{"compound": "Nb7VZn4Mo4", "space_group": "P42/mmc", "method": "ML-r2SCAN meta-GGA", "C11 [GPa]": 303}
{"compound": "Au4Li3", "space_group": "R-3", "method": "ML-r2SCAN meta-GGA", "C11 [GPa]": 114}
{"compound": "Nb2VB2", "space_group": "P4/mbm", "method": "ML-r2SCAN meta-GGA", "C11 [GPa]": 519}
{"compound": "Ni8Sc3Cs", "space_group": "P3m1", "method": "ML-r2SCAN meta-GGA", "C11 [GPa]": 176}
{"compound": "Mn3Rh2Co", "space_group": "P4/mmm", "method": "ML-r2SCAN meta-GGA", "C11 [GPa]": 278}
{"compound": "C14F20Cl4N2O4U", "space_group": "P-1", "method": "ML-r²SCAN+rVV10", "C11 [GPa]": 22}
{"compound": "C8H10FeN4O6Se2", "space_group": "P-1", "method": "ML-r²SCAN+rVV10", "C11 [GPa]": 43}
{"compound": "La2TaO2", "space_group": "I4/mmm", "method": "ML-r2SCAN meta-GGA", "C11 [GPa]": 181}
{"compound": "SnZnRuNi", "space_group": "Pmmm", "method": "ML-r2SCAN meta-GGA", "C11 [GPa]": 256}
{"compound": "ScSr2O3Br", "space_group": "P4/nmm", "method": "ML-r2SCAN meta-GGA", "C11 [GPa]": 153}
{"compound": "PtZr6Sb2", "space_group": "P-62m", "method": "ML-r2SCAN meta-GGA", "C11 [GPa]": 217}
{"compound": "Ti36AgTe35", "space_group": "P-6m2", "method": "ML-r2SCAN meta-GGA", "C11 [GPa]": 146}
{"compound": "BiSr4Te2Br", "space_group": "I4/mmm", "method": "ML-r²SCAN+rVV10", "C11 [GPa]": 70}
{"compound": "CoGaMn2", "space_group": "Pmmm", "method": "ML-r2SCAN meta-GGA", "C11 [GPa]": 176}
{"compound": "Sc3NdSiGe3O14", "space_group": "P2_1/c", "method": "ML-r2SCAN meta-GGA", "C11 [GPa]": 231}
{"compound": "Ca6TeSe5", "space_group": "C2/m", "method": "ML-r²SCAN+rVV10", "C11 [GPa]": 96}
{"compound": "AgNi12HfTeAs2", "space_group": "R3", "method": "ML-r2SCAN meta-GGA", "C11 [GPa]": 254}
{"compound": "YVAuSi2", "space_group": "I-4m2", "method": "ML-r2SCAN meta-GGA", "C11 [GPa]": 191}
{"compound": "TlMgGd", "space_group": "P-62m", "method": "ML-r2SCAN meta-GGA", "C11 [GPa]": 100}
{"compound": "Al2ScBaSi2", "space_group": "P-3m1", "method": "ML-r2SCAN meta-GGA", "C11 [GPa]": 154}
{"compound": "Cu4ThLi", "space_group": "F-43m", "method": "ML-r2SCAN meta-GGA", "C11 [GPa]": 135}
{"compound": "Pb5Te7", "space_group": "C2/m", "method": "ML-r²SCAN+rVV10", "C11 [GPa]": 51}
{"compound": "ZnCdNi6B4", "space_group": "P6_422", "method": "ML-r2SCAN meta-GGA", "C11 [GPa]": 346}
{"compound": "C27H34N6RuSi3", "space_group": "R3", "method": "ML-r²SCAN+rVV10", "C11 [GPa]": 21}
{"compound": "Ti2Pd3Ba", "space_group": "P6/mmm", "method": "ML-r2SCAN meta-GGA", "C11 [GPa]": 138}
{"compound": "SnRh2Si", "space_group": "Pmmn", "method": "ML-r2SCAN meta-GGA", "C11 [GPa]": 248}
{"compound": "V4Pt3RhY2", "space_group": "P-4m2", "method": "ML-r2SCAN meta-GGA", "C11 [GPa]": 219}
{"compound": "C16H12Mn3Cl2O16", "space_group": "P-1", "method": "ML-r²SCAN+rVV10", "C11 [GPa]": 47}
{"compound": "Ba2Ca30Sn12PdPt5", "space_group": "Im-3", "method": "ML-r2SCAN meta-GGA", "C11 [GPa]": 69}
{"compound": "CaSc3Cu8", "space_group": "P3m1", "method": "ML-r2SCAN meta-GGA", "C11 [GPa]": 159}
{"compound": "Ag8Au2Li", "space_group": "Immm", "method": "ML-r2SCAN meta-GGA", "C11 [GPa]": 137}
{"compound": "Ca5Fe3Ni4Pt2", "space_group": "R3m", "method": "ML-r2SCAN meta-GGA", "C11 [GPa]": 137}